However they are worded, all statements below give machine-learned estimates of the named method's results, not calculations or measurements. Some random noise has been added.

The separation energy per unit area (after relaxation, impurity kept on the side that minimizes the energy) that surrogate r2SCAN+rVV10 assigns to NiAl(110) on rutile-type MgF2(110) with an amount of N equivalent to 0.36 ML where the two meet (remark: this method failed a lab check: a work of adhesion's change between two substrates) is 1.0 J/m2.
Method: surrogate r2SCAN+rVV10; property: work of separation (relaxed separated slabs minus the joined interface, per unit area, with the impurity on its preferred side); structure: an interface holding H at a dose of 7.9e14 cm^-2 between Tl(0001) and rutile-type MgF2(101) (remark: this method failed a lab check: a work of adhesion's change between two substrates); value: 0.4 J/m2.
Surrogate r2SCAN puts the relaxed work of separation (cost per unit area of detaching the film, with the impurity on the more favourable face) for CuAu(101) on tugarinovite-type MoO2(-101) with Ti at 0.56 monolayer coverage where the two meet (remark: not checked against measurements) at 1.3 J/m2.
The impurity-modified work of separation for ZrO2(100) (polar orthorhombic hafnia structure) covered first with O at 0.35 monolayer coverage and then with TiN(001) (remark: this method failed a lab check: a work of adhesion's change between two substrates), according to surrogate r2SCAN+rVV10, is about 2.5 J/m².
Within the surrogate r2SCAN approximation, the interfacial work of separation for Rh(001) in contact with LaPO4(010) (monazite structure) across an interface containing 7.0 atoms of S per square nanometre (remark: not checked against measurements) takes the value 0.2 J/m2.
When Ta(110) deposited over 10.6 atoms of O per square nanometre on Fe2P-type Pd2Si(10-11) (remark: not checked against measurements) is treated with surrogate r2SCAN, the relaxed separation work is about 0.7 J/m2.
System: a film of Au(111) on Ti-ended PbTiO3(100) (tetragonal perovskite structure) with Mg at 4.6 atoms per nm² at the interface (remark: this method failed a lab check: a work of adhesion's change between two substrates); functional: surrogate r2SCAN+rVV10; work of separation: 2.14 J/m².
We report the surrogate r2SCAN+rVV10 separation energy per unit area (after relaxation, impurity kept on the side that minimizes the energy) for the Mo(110)/Si-ended FeSi-type CoSi(111) junction incorporating O at a dose of 1.3e15 cm^-2 (remark: this method has passed no lab check, and failed one on pairs that react) as 1.2 J/m².
As for the TiN(001)-on-anti-CdI2-type Ta2C(01-11) interface carrying H at an areal density of 4.8 nm^-2 (remark: not checked against measurements), the separation energy per unit area (after relaxation, impurity kept on the side that minimizes the energy) with surrogate r2SCAN comes out at 1.33 J/m².
The surrogate r2SCAN number for the relaxed separation work of CoAl(110) on TaN(11-20) (ε-TaN structure) with S at a coverage of 0.57 ML trapped beneath the film (remark: not checked against measurements) is 0.1 J/m2.
For the work of adhesion (energy per area to part the interface into relaxed surfaces, leaving the impurity where the energy is lower) for ZrSi2(001) (C49 structure) covered first with 2.7e14 F atoms per square centimetre and then with In(101) (remark: not checked against measurements), the surrogate r2SCAN value is 0.9 J/m2.
The short answer is that the surrogate r2SCAN work of separation (relaxed, with the impurity staying on whichever surface gives the lower energy) for Au(111) in contact with Sr-ended SrHfO3(101) (orthorhombic perovskite structure) across an interface containing Cl at an areal density of 10.5 nm^-2 (remark: not checked against measurements) is about 0.8 J/m2.
For an overlayer of Co(0001) on Si2N2O(110) (sinoite structure) with Mn at a dose of 5.3e14 cm^-2 at the buried interface (remark: not checked against measurements), the surrogate r2SCAN interfacial work of separation (both surfaces relaxed, impurity retained by the one that binds it more strongly) is 2.3 J/m2.
The entry for the W(110)-on-IrO2(100) (rutile structure) interface carrying S at 14.2 atoms per nm² (remark: this method has passed no lab check, and failed one on pairs that react) records the surrogate r2SCAN+rVV10 relaxed film-substrate work of separation as about 0.9 J/m².
In the surrogate r2SCAN+rVV10 description of Pd(111) on rutile-type RuO2(110) with a sheet density of 1.3e15 Ti atoms per cm² between them (remark: this method has passed no lab check, and failed one on pairs that react), the relaxed separation energy per unit area is 4.1 J/m².
The film-substrate work of separation (including relaxation, with the impurity remaining on the surface where it is more stable) for the Au(111)/SiC(110) (zinc blende structure) stack with 0.38 ML of Cl between the layers (remark: this method failed its lab check), according to surrogate r2SCAN+rVV10, is about 0.4 J/m².
With exchange and correlation described by surrogate r2SCAN, the work of separation after relaxation for the Pt(001)/ZrSiO4(100) (zircon structure) interface with 8.2e14 atoms/cm² of C (remark: not checked against measurements) is 0.43 J/m2.
Property: work of separation after relaxation; system: a film of Pd(001) on delafossite-type PtCoO2(11-20) with Mn at an areal density of 6.9 nm^-2 at the interface (remark: this method has passed no lab check, and failed one on pairs that react); surrogate r2SCAN+rVV10 value: 3.39 J/m2.
